BaScSb in P4/nmm by ML-r2SCAN meta-GGA -> modulus of rigidity (G) 19.3 GPa
vanadium monoboride(001) slab in Cmcm, no. 63 by ML-r2SCAN meta-GGA -> electron work function 3.78 eV
GaIn2P3 in Cc, no. 9 by ML-r2SCAN+rVV10 -> average lattice thermal conductivity κL at 300 K without isotope scattering (Boltzmann transport equation, r2SCAN) 40 W/mK
Ag3VS4 in C2/c, no. 15 by ML-HSE06 hybrid DFT -> predicted E_gap 1.47 eV
Ba0.5Pb0.5HfO3/BiInO3 on LaScO3(001) by an ML model of a dielectric-dependent hybrid + spin-orbit coupling (remark: this method failed a lab check) -> Ec(BiInO3) - Ec(Ba0.5Pb0.5HfO3) -0.45 eV
Zn2Cu3Hg5S5O5 in R3m, no. 160 by ML-r2SCAN+rVV10 -> modulus of rigidity (G) 16.6 GPa
a-Hf28.9Al7.7O51.3N12 by ML-r2SCAN meta-GGA (remark: a learned potential made the glass) -> ε(0) 19.2
Sc2TiO5 in Pnma, no. 62, temperature: 300 by ML-r2SCAN meta-GGA -> average lattice thermal conductivity κL at 300 K without isotope scattering (Boltzmann transport equation, r2SCAN) 4.5 W/mK
rhombohedral AlF3(11-20) on top of zinc-blende BeTe(110) by ML-r2SCAN+rVV10 (remark: this method failed a lab check) -> interfacial work of separation 0.69 J m⁻²
MoNi on amorphous SiO2 by ML-r2SCAN meta-GGA (remark: a learned potential made the glass) -> unrelaxed work of adhesion 1.00 J m⁻²
BeCu/diamond(110) by ML-r2SCAN with HSE06 band edges (remark: this method failed a lab check) -> Schottky barrier height for electrons 4.40 eV
monolayer WSSe (S side down) on RhTe2 by ML-r2SCAN+rVV10 with HSE06 band edges (remark: this method failed a lab check) -> Schottky barrier height for electrons 0.88 eV